NaGa2Bi [P4/mmm] by ML-r²SCAN -> K$_0$ 37.3 GPa